Rough figures, taken from calculations and perturbed at random

Within approximate HSE06, a complex of Al on the Zn site and a Mg_Zn substitution in wurtzite ZnO (P63mc) is found to have a binding energy (positive if they attract) (Al_Zn(+1) + Mg_Zn(0) → Al_Zn–Mg_Zn(+1)) of 0.3 eV.
Ge substituting for Si paired with a vacancy on the Si site in β-Si3N4 was studied in approximate HSE06 (remark: Ge_Si–v_Si can rearrange into a lower defect; v_Si can rearrange into a lower defect), where its binding energy for E_F pinned at mid-gap equals 0.06 eV.
Within approximate HSE06, Al on Zn's site next to a vacancy of S in zinc-blende ZnS is found to have a complex binding energy with E_F at the valence band's top of -1.49 eV.
The S_C-H_i pair in 4H-SiC was studied in approximate HSE06 (remark: S_C–H_i(+3) is lower with its parts further apart), where its reaction energy gain for S_C(+2) + H_i(+1) → S_C–H_i(+3) equals -0.65 eV.
Within approximate HSE06, an extra, interstitial H atom paired with a H atom at an interstitial site in zinc-blende GaAs (F-43m) is found to have an association energy for H_i(-1) + H_i(+1) → H_i–H_i(0) of 2.29 eV.
One C atom in place of a host N atom paired with the O_N substitutional defect at nearest-neighbour distance in BN (F-43m) was studied in approximate HSE06, where its neutral binding energy equals 5.58 eV.
The first-neighbour pair formed by a vacancy left by a missing C atom and Al substituting for C in diamond (C) was studied in approximate HSE06, where its stabilization energy of the pair in Al_C(0) + v_C(+1) → Al_C–v_C(+1) equals 7.23 eV.
Bi occupying one Ge site and a vacancy on the Ge sublattice side by side in germanium was studied in approximate HSE06, where its binding energy (attraction positive) for Bi_Ge(+1) + v_Ge(-2) → Bi_Ge–v_Ge(-1) equals 2.06 eV.
Boron at a gallium site next to indium in place of one gallium atom in wurtzite GaN (P63mc) was studied in approximate HSE06, where its binding energy (positive if they attract) (B_Ga(0) + In_Ga(0) → B_Ga–In_Ga(0)) equals -0.09 eV.
Na on Ca's site next to Na on Ca's site in fluorite CaF2 was studied in approximate HSE06, where its binding energy with the Fermi level at the conduction band's bottom equals -0.11 eV.
Within approximate HSE06, Al on Hf's site next to Y on Hf's site in polar orthorhombic HfO2 is found to have a binding energy for all-neutral constituents of 0.85 eV.
The C_S-H_i complex in 2H-MoS2 was studied in approximate HSE06, where its binding energy (positive if they attract) (between neutral defects) equals 3.01 eV.
Within approximate HSE06, selenium on the silicon site paired with an oxygen atom at an interstitial site in diamond cubic Si is found to have a binding energy (positive if they attract) (between neutral defects) of 0.25 eV.
Within approximate HSE06, a vacancy on the Sn sublattice and a vacancy left by a missing O atom on neighbouring sites in rutile SnO2 (remark: the host may rearrange around v_O–v_Sn(+1); v_O–v_Sn can rearrange into a lower defect; the host may rearrange around v_Sn(-1); v_Sn can rearrange into a lower defect) is found to have a binding energy for v_O(+2) + v_Sn(-1) → v_O–v_Sn(+1) of 2.8 eV.
The Be_Al-S_N complex in wurtzite AlN (P63mc) was studied in approximate HSE06, where its binding energy at E_F = the valence band's top equals 1.16 eV.
Within approximate HSE06, a nearest-neighbor pair of Sn on the In site and Be replacing a Ga atom in CuAu-I ordered InGaAs2 (P-4m2) (an ordered alloy) (remark: Be_Ga–Sn_In(0) can rearrange into a lower defect) is found to have a binding energy in the neutral charge state of 0.79 eV.
Within approximate HSE06, one B atom in place of a host Si atom immediately neighbouring B on the Si sublattice in sinoite (Si2N2O) (remark: the host may rearrange around B_Si–B_Si(0)) is found to have a complex binding energy, B_Si(0) + B_Si(0) → B_Si–B_Si(0) of 1.36 eV.
Within approximate HSE06, a nearest-neighbor pair of a H interstitial and Si replacing an As atom in zinc-blende BAs is found to have a neutral-state association energy of 2.26 eV.
The Si_Al-V_La complex in rhombohedral LaAlO3 was studied in approximate HSE06 (remark: the host may rearrange around Si_Al–v_La(+1)), where its binding energy (positive if they attract) (Si_Al(+1) + v_La(0) → Si_Al–v_La(+1)) equals 0.21 eV.
Within approximate HSE06, a Ca_Al substitution next to a H interstitial in α-Al2O3 is found to have an association energy for Ca_Al(-1) + H_i(+1) → Ca_Al–H_i(0) of 1.07 eV.
Li on Be's site next to a vacancy of Be in wurtzite BeO was studied in approximate HSE06 (remark: Li_Be–v_Be(+2) can rearrange into a lower defect; the host may rearrange around Li_Be–v_Be(+2); Li_Be–v_Be can rearrange into a lower defect), where its energy lowering upon pairing, Li_Be(+1) + v_Be(+1) → Li_Be–v_Be(+2) equals 0.29 eV.
Within approximate HSE06, C replacing an O atom beside B in place of one Si atom in α-quartz SiO2 (remark: B_Si–C_O(-3) has rearranged away from the named sites; B_Si–C_O(-3) may not be converged) is found to have a charge-conserving binding energy for B_Si(-1) + C_O(-2) → B_Si–C_O(-3) of -1.71 eV.
Within approximate HSE06, Ti on In's site next to a vacancy of In in bixbyite In2O3 (Ia-3) (remark: the host may rearrange around Ti_In–v_In(+2); v_In(+2) can rearrange into a lower defect; the host may rearrange around v_In(+2)) is found to have a binding energy (positive if they attract) (Fermi level at the host's own trapped hole's level) of 0 eV.
Substitutional scandium on the titanium sublattice next to interstitial hydrogen in tetragonal SrTiO3 was studied in approximate HSE06 (remark: sensitive to the host's soft mode; the perfect host can distort, which the reference lacks), where its binding energy of the pair in charge state 0 equals -0.36 eV.
Within approximate HSE06, the nearest-neighbour configuration of the W monovacancy and a vacant W site in bulk 2H-WS2 is found to have a E_B (neutral) of 2.45 eV.
A F atom occupying an O site paired with Y in place of one Zr atom in HfZrO4 (Pc) (an ordered alloy) was studied in approximate HSE06, where its association energy for F_O(-1) + Y_Zr(-1) → F_O–Y_Zr(-2) equals -0.06 eV.
Within approximate HSE06, a Mg_Ga substitution paired with magnesium substituting for gallium in zinc-blende GaP (F-43m) is found to have a neutral binding energy of -0.59 eV.
Within approximate HSE06, a complex of interstitial F and a vacancy on the Ge sublattice at nearest-neighbour separation in SiGe, ordered as zinc blende (the real alloy is random) (remark: v_Ge–F_i can rearrange into a lower defect; v_Ge(-1) can rearrange into a lower defect; F_i can rearrange into a lower defect) is found to have a binding energy of the pair in charge state -2 of 1.83 eV.
The Zr_Sc substitutional defect as a nearest neighbour of substitutional Zr on the Sc site in bixbyite Sc2O3 was studied in approximate HSE06, where its pair binding energy at total charge +2 equals 0 eV.
Within approximate HSE06, the Al_Ga substitutional defect directly beside a single O interstitial in crystalline InGaZnO4, with Ga and Zn ordered in rows is found to have a binding energy when E_F lies at the valence band's top of 0.67 eV.
A single Ge atom replacing Zr in the first coordination shell of an empty Zr lattice site in monoclinic ZrO2 was studied in approximate HSE06 (remark: the host may rearrange around Ge_Zr–v_Zr(0); the host may rearrange around v_Zr(0); v_Zr can rearrange into a lower defect), where its binding energy for all-neutral constituents equals 1.18 eV.
N on O's site next to Y on Zr's site in zircon, ZrSiO4 was studied in approximate HSE06, where its Fermi-level-dependent binding energy at the host's own trapped electron's level equals -0.99 eV.